Output of a DFT surrogate (not simulated directly)

[ML-DFT-r2SCAN] triclinic MgSi4O9 (#1), neutral vacancy on the Si sublattice (V_Si), μ_Si at the Si-rich limit: change in total magnetic moment = 0.08 μ_B
[ML-DFT-r2SCAN] monoclinic AgPSe3 (#12), neutral vacancy on the Se sublattice (V_Se), μ_Se at the Se-rich limit: change in total magnetic moment = -0.01 μ_B
[ML-DFT-r2SCAN] LaAu2Ge (P63/mmc), neutral Au vacancy, Au-rich: change in total magnetic moment = 0.00 μ_B
[ML-r²SCAN+U] tetragonal Li2MgO4 (#88), neutral vacancy on the Li sublattice (V_Li), μ_Li at the Li-rich limit: change in total magnetic moment = 1.07 μ_B
[ML-DFT-r2SCAN] cubic RhAgRb2F6 (#225), neutral vacancy on the F sublattice (V_F), μ_F at the F-rich limit: change in total magnetic moment = 1.03 μ_B
[ML-DFT-r2SCAN] cubic Sc4Te3 (#220), neutral vacancy on the Te sublattice (V_Te), μ_Te at the Te-rich limit: change in total magnetic moment = 0.06 μ_B
[ML-DFT-r2SCAN] orthorhombic Au3Pd7Al3Li5 (#69), neutral vacancy on the Au sublattice (V_Au), μ_Au at the Au-rich limit: change in total magnetic moment = 0.00 μ_B
[ML-DFT-r2SCAN] trigonal ScMg2S3 (#164), neutral vacancy on the S sublattice (V_S), μ_S at the S-rich limit: change in total magnetic moment = 0.00 μ_B
[ML-DFT-r2SCAN] cubic Si2Ru (#198), neutral vacancy on the Si sublattice (V_Si), μ_Si at the Si-rich limit: change in total magnetic moment = 0.00 μ_B
[ML-r²SCAN+U] Y3LaO6 (R-3), neutral La vacancy, La-rich: change in total magnetic moment = 1.04 μ_B
[ML-r²SCAN+rVV10] orthorhombic ordered Cd0.5Zn0.5Se (#31), neutral vacancy on the Se sublattice (V_Se), μ_Se at the Se-rich limit: change in total magnetic moment = 0.00 μ_B
[ML-DFT-r2SCAN] Fe8Sn2B3 (Pmmn), neutral B vacancy, B-rich: change in total magnetic moment = 1.14 μ_B
[ML-DFT-r2SCAN] VOF (P4/nmm), neutral O vacancy, O-rich: change in total magnetic moment = 1.36 μ_B
[ML-r²SCAN+rVV10] tetragonal BeAg2GeSe4 (#82), neutral vacancy on the Se sublattice (V_Se), μ_Se at the Se-rich limit: change in total magnetic moment = 0.00 μ_B
[ML-DFT-r2SCAN] pyrochlore Sn2La2O7, neutral vacancy on the Sn sublattice (V_Sn), μ_Sn at the Sn-rich limit: change in total magnetic moment = 0.02 μ_B
[ML-r²SCAN+rVV10] monoclinic GeSeS (#14), neutral vacancy on the Se sublattice (V_Se), μ_Se at the Se-rich limit: change in total magnetic moment = 0.00 μ_B